Estimates, from a fitted model

Table. ML-estimated C33 [GPa].
RuSi₂ | 369
CoCS₃ | 74
Mn2Hg | 142
Ti2InAgTe6 | 62
Pd₃Si₂ | 254
P₃Si | 69
F₂ | 11.0
Zr₄YbCaN₇ | 347
I4/mmm SrNi2Ge2Si | 149
NiInSc | 118
Al₀.₉₅Ga₀.₀₅N | 381
OCo₂B₂C | 375
Be2Sn0.06Ge0.94O4 | 345
CoGa₅Eu | 152
Cs₀.₉K₀.₁HF₂ | 31.4
PdIn₂ | 137
CuAsO₂ | 115
NiBrF | 37.5
NdCo2Cu2N | 237
Mn₂.₇₆Sn₁.₂₄ | 150